monoclinic CoRb<sub>6</sub>S<sub>4</sub> in C2/c, No. 15 was studied in ML-r2SCAN+rVV10, where its average phonon wavenumber equals 121 cm⁻¹.
cubic ThSe in Fm-3m, No. 225 was studied in ML-r2SCAN+rVV10, where its average phonon wavenumber equals 121 cm⁻¹.
Within ML-r2SCAN, monoclinic K<sub>2</sub>Si<sub>6</sub>Bi<sub>8</sub>S<sub>2</sub>O<sub>31</sub> in Cc, No. 9 is found to have an average phonon wavenumber of 410 cm⁻¹.
Within ML-r2SCAN+rVV10, monoclinic BiPCl in C2/m, No. 12 is found to have an average phonon wavenumber of 171 cm⁻¹.
Within ML-r2SCAN, tetragonal Co<sub>2</sub>Zn<sub>2</sub>As<sub>5</sub> in I4/m, No. 87 is found to have an average phonon wavenumber of 171 cm⁻¹.
Within ML-r2SCAN, monoclinic AuAgMg<sub>2</sub>As<sub>2</sub> in Pm, No. 6 is found to have an average phonon wavenumber of 144 cm⁻¹.
Within ML-r2SCAN, orthorhombic SbOCl<sub>3</sub> in P2<sub>1</sub>2<sub>1</sub>2<sub>1</sub>, No. 19 is found to have an average phonon wavenumber of 225 cm⁻¹.
triclinic CsNS<sub>2</sub>O<sub>4</sub>F<sub>2</sub> in P1, No. 1 was studied in ML-r2SCAN, where its average phonon wavenumber equals 464 cm⁻¹.
Within ML-r2SCAN+rVV10, monoclinic Pb<sub>2</sub>Rb<sub>2</sub>Se<sub>3</sub> in P2<sub>1</sub>/c, No. 14 is found to have an average phonon wavenumber of 84 cm⁻¹.
orthorhombic InNiCsF<sub>6</sub> in Imma, No. 74 was studied in ML-r2SCAN+U, where its average phonon wavenumber equals 239 cm⁻¹.
Within ML-r2SCAN, AgMo2SeO8 in C2/c is found to have an average phonon wavenumber of 359 cm⁻¹.
NdCu3Fe4O12 in Im-3 was studied in ML-r2SCAN+U, where its average phonon wavenumber equals 362 cm⁻¹.
orthorhombic RhNbP in Pnma, No. 62 was studied in ML-r2SCAN, where its average phonon wavenumber equals 220 cm⁻¹.
monoclinic Na<sub>3</sub>LuH<sub>2</sub>P<sub>2</sub>O<sub>9</sub> in C2/m, No. 12 was studied in ML-r2SCAN, where its average phonon wavenumber equals 574 cm⁻¹.
Within ML-r2SCAN, orthorhombic Sn<sub>2</sub>CaSrLi<sub>4</sub>O<sub>8</sub> in Pbcm, No. 57 is found to have an average phonon wavenumber of 361 cm⁻¹.
Within ML-r2SCAN, monoclinic Ga<sub>2</sub>Sr<sub>2</sub>GeO<sub>7</sub> in P2<sub>1</sub>, No. 4 is found to have an average phonon wavenumber of 348 cm⁻¹.